Formula, Space group, Case, Functional, Remark, Result
Sr₃AlSb₃, "Cmce, no. 64", "Sr monovacancy, in the growth regime where the defect forms most readily", ML-r2SCAN+rVV10 with HSE06 band edges, further charges may be stable, defect formation energy E^f for a mid-gap Fermi level 1.64 eV
InYF₆ (111) surface, "Fm-3m, no. 225", -, ML-DFT (r2SCAN), -, surface formation energy 0.81 J m-2